Estimates for ideal, clean interfaces

film of orthorhombic PtGe(001) on cubic GaAs(110) by estimated r2SCAN+rVV10 (remark: this method failed a lab check: work of separation) → W_sep 1.12 J/m^2
film of trigonal BaMg2Sb2(0001) on hexagonal CaAgP(10-10) by estimated r2SCAN+rVV10 → W_sep 1.31 J/m^2